* Sr₀.₅Ba₀.₅HfO₃/PbHfO₃ interface (substrate: SrTiO₃(001)): an ML model of a dielectric-dependent hybrid + spin-orbit coupling (remark: this method failed a lab check) electron barrier from the first layer into the second -1.62 eV
* KTaO₃/KSb₀.₅Ta₀.₅O₃ interface (substrate: PrScO₃(001)): an ML model of a dielectric-dependent hybrid + spin-orbit coupling (remark: this method failed a lab check) electron barrier from the first layer into the second 0.71 eV
* Sr0.5Pb0.5TiO3/KNbO3 on Sr0.5Pb0.5Zr0.25Sn0.75O3(001): an ML model of a dielectric-dependent hybrid + spin-orbit coupling (remark: this method failed a lab check) electron barrier from the first layer into the second -0.51 eV
* YIn₀.₇₅Al₀.₂₅O₃/LaScO₃ interface (substrate: PbHfO₃(001)): an ML model of a dielectric-dependent hybrid + spin-orbit coupling (remark: this method failed a lab check) electron barrier from the first layer into the second 1.02 eV
* CaZrO3/PbTiO3 on La0.5Y0.5Ga0.75In0.25O3(001): an ML model of a dielectric-dependent hybrid + spin-orbit coupling (remark: this method failed a lab check) electron barrier from the first layer into the second -2.25 eV
* SrSnO₃/Na₀.₅K₀.₅TaO₃ interface (substrate: LaIn₀.₅Lu₀.₅O₃(001)): an ML model of a dielectric-dependent hybrid + spin-orbit coupling (remark: this method failed a lab check) electron barrier from the first layer into the second 0.12 eV
* SrSnO₃/NaSbO₃ interface (substrate: CaZr₀.₅Ge₀.₅O₃(001)): an ML model of a dielectric-dependent hybrid + spin-orbit coupling (remark: this method failed a lab check) electron barrier from the first layer into the second -1.49 eV
* PbTiO₃/KNbO₃ interface (substrate: K₀.₅Na₀.₅NbO₃(001)): an ML model of a dielectric-dependent hybrid + spin-orbit coupling (remark: this method failed a lab check) electron barrier from the first layer into the second -0.51 eV
* β-AlGaO₃/β-In₀.₂₅Al₀.₇₅GaO₃ interface (substrate: β-Al₀.₇₅Ga₁.₂₅O₃(2̄01)): an ML model of a dielectric-dependent hybrid + spin-orbit coupling (remark: this method failed a lab check) electron barrier from the first layer into the second -0.37 eV
* LaGaO₃/Ca₀.₅Ba₀.₅TiO₃ interface (substrate: KNbO₃(001)): an ML model of a dielectric-dependent hybrid + spin-orbit coupling (remark: this method failed a lab check) electron barrier from the first layer into the second -1.95 eV
* β-AlGa₀.₇₅In₀.₂₅O₃/β-Ga₂O₃ interface (substrate: β-Al₀.₅In₀.₂₅Ga₁.₂₅O₃(010)): an ML model of a dielectric-dependent hybrid + spin-orbit coupling (remark: this method failed a lab check) electron barrier from the first layer into the second -0.62 eV
* SrZr0.75Sn0.25O3/Sr0.5Pb0.5Zr0.75Sn0.25O3 on BaZrO3(001): an ML model of a dielectric-dependent hybrid + spin-orbit coupling (remark: this method failed a lab check) electron barrier from the first layer into the second -0.50 eV
* Pb₀.₅Ca₀.₅TiO₃/KNb₀.₅Ta₀.₅O₃ interface (substrate: LaGaO₃(001)): an ML model of a dielectric-dependent hybrid + spin-orbit coupling (remark: this method failed a lab check) electron barrier from the first layer into the second -0.37 eV
* AgNbO3/KTaO3 on LaScO3(001): an ML model of a dielectric-dependent hybrid + spin-orbit coupling (remark: this method failed a lab check) electron barrier from the first layer into the second 0.66 eV
* CaSnO₃/Ba₀.₅Ca₀.₅Zr₀.₂₅Hf₀.₇₅O₃ interface (substrate: SrZr₀.₇₅Sn₀.₂₅O₃(001)): an ML model of a dielectric-dependent hybrid + spin-orbit coupling (remark: this method failed a lab check) electron barrier from the first layer into the second 1.67 eV
* KTaO₃/AgNbO₃ interface (substrate: CaZr₀.₅Ge₀.₅O₃(001)): an ML model of a dielectric-dependent hybrid + spin-orbit coupling (remark: this method failed a lab check) electron barrier from the first layer into the second -0.60 eV
* β-Al₀.₂₅In₀.₅Ga₁.₂₅O₃/β-Ga₀.₇₅Al₁.₂₅O₃ interface (substrate: β-AlGaO₃(001)): an ML model of a dielectric-dependent hybrid + spin-orbit coupling (remark: this method failed a lab check) electron barrier from the first layer into the second 1.49 eV
* YScO₃/Pb₀.₅Ba₀.₅SnO₃ interface (substrate: KNbO₃(001)): an ML model of a dielectric-dependent hybrid + spin-orbit coupling (remark: this method failed a lab check) electron barrier from the first layer into the second -3.30 eV
* LaScO₃/SrSnO₃ interface (substrate: NaNbO₃(001)): an ML model of a dielectric-dependent hybrid + spin-orbit coupling (remark: this method failed a lab check) electron barrier from the first layer into the second -2.34 eV
* LaScO₃/PbSnO₃ interface (substrate: CaHfO₃(001)): an ML model of a dielectric-dependent hybrid + spin-orbit coupling (remark: this method failed a lab check) electron barrier from the first layer into the second -2.61 eV
* SrSnO₃/LaScO₃ interface (substrate: YInO₃(001)): an ML model of a dielectric-dependent hybrid + spin-orbit coupling (remark: this method failed a lab check) electron barrier from the first layer into the second 2.52 eV
* Na₀.₅K₀.₅TaO₃/PbSn₀.₂₅Zr₀.₇₅O₃ interface (substrate: SrZrO₃(001)): an ML model of a dielectric-dependent hybrid + spin-orbit coupling (remark: this method failed a lab check) electron barrier from the first layer into the second 0.45 eV
* SrSn₀.₇₅Hf₀.₂₅O₃/YIn₀.₅Sc₀.₅O₃ interface (substrate: BaTiO₃(001)): an ML model of a dielectric-dependent hybrid + spin-orbit coupling (remark: this method failed a lab check) electron barrier from the first layer into the second 1.58 eV
* PbHfO₃/CaSnO₃ interface (substrate: PrScO₃(001)): an ML model of a dielectric-dependent hybrid + spin-orbit coupling (remark: this method failed a lab check) electron barrier from the first layer into the second -0.21 eV
* Pb₀.₅Sr₀.₅SnO₃/Pb₀.₅Sr₀.₅HfO₃ interface (substrate: YScO₃(001)): an ML model of a dielectric-dependent hybrid + spin-orbit coupling (remark: this method failed a lab check) electron barrier from the first layer into the second 0.92 eV
* La₀.₅Bi₀.₅Al₀.₅Sc₀.₅O₃/PbTiO₃ interface (substrate: BaTi₀.₅Ge₀.₅O₃(001)): an ML model of a dielectric-dependent hybrid + spin-orbit coupling (remark: this method failed a lab check) electron barrier from the first layer into the second -1.00 eV
* LaAlO₃/LaGa₀.₅Al₀.₅O₃ interface (substrate: LaInO₃(001)): an ML model of a dielectric-dependent hybrid + spin-orbit coupling (remark: this method failed a lab check) electron barrier from the first layer into the second 0.06 eV
* CaZrO₃/Pb₀.₅Ba₀.₅TiO₃ interface (substrate: LaIn₀.₅Lu₀.₅O₃(001)): an ML model of a dielectric-dependent hybrid + spin-orbit coupling (remark: this method failed a lab check) electron barrier from the first layer into the second -2.26 eV
* SrSnO3/CaZrO3 on K0.5Ag0.5SbO3(001): an ML model of a dielectric-dependent hybrid + spin-orbit coupling (remark: this method failed a lab check) electron barrier from the first layer into the second 1.89 eV
* PbGe₀.₅Ti₀.₅O₃/AgTaO₃ interface (substrate: PbTiO₃(001)): an ML model of a dielectric-dependent hybrid + spin-orbit coupling (remark: this method failed a lab check) electron barrier from the first layer into the second -0.18 eV
* Ba₀.₅Ca₀.₅Zr₀.₇₅Sn₀.₂₅O₃/Bi₀.₅La₀.₅ScO₃ interface (substrate: GdScO₃(001)): an ML model of a dielectric-dependent hybrid + spin-orbit coupling (remark: this method failed a lab check) electron barrier from the first layer into the second -0.75 eV
* CaTiO₃/PbSnO₃ interface (substrate: Ba₀.₅Ca₀.₅GeO₃(001)): an ML model of a dielectric-dependent hybrid + spin-orbit coupling (remark: this method failed a lab check) electron barrier from the first layer into the second -0.09 eV